ML estimates for possibly hypothetical materials (not calculations).

When the SnI<sub>2</sub> homobilayer is calculated with ML-r2SCAN+rVV10 (remark: this method failed a lab check), the work of separation is 0.186 J/m².

When the GaCoS homobilayer is calculated with ML-r2SCAN+rVV10 (remark: this method failed a lab check), the work of separation is 0.427 J/m².

We ran ML-r2SCAN+rVV10 on the CeBr<sub>3</sub> homobilayer (remark: this method failed a lab check) and found that its work of separation is 0.279 J/m².

We ran ML-r2SCAN+rVV10 on the GaSiSe homobilayer (remark: this method failed a lab check) and found that its work of separation is 0.249 J/m².

When the Bi<sub>2</sub>Se<sub>3</sub> homobilayer is calculated with ML-r2SCAN+rVV10 (remark: this method failed a lab check), the work of separation is 0.287 J/m².

When the SrW<sub>2</sub>O<sub>2</sub>Br<sub>6</sub> homobilayer is calculated with ML-r2SCAN+rVV10 (remark: this method failed a lab check), the work of separation is 0.244 J/m².

We ran ML-r2SCAN+rVV10 on the CdBi<sub>2</sub>S<sub>4</sub> homobilayer (remark: this method failed a lab check) and found that its work of separation is 0.409 J/m².

We ran ML-r2SCAN+rVV10 on the Zn(OH)<sub>2</sub> homobilayer (remark: this method failed a lab check) and found that its work of separation is 0.530 J/m².

When the ZrTeSe homobilayer is calculated with ML-r2SCAN+rVV10 (remark: this method failed a lab check), the work of separation is 0.295 J/m².

When the MnTe<sub>2</sub> homobilayer is calculated with ML-r2SCAN+rVV10 (remark: this method failed a lab check), the work of separation is 0.384 J/m².

We ran ML-r2SCAN+rVV10 on bilayer MnP2S6 (remark: this method failed a lab check) and found that its work of separation is 0.250 J/m².

We ran ML-r2SCAN+rVV10 on the HgS homobilayer (remark: this method failed a lab check) and found that its work of separation is 0.405 J/m².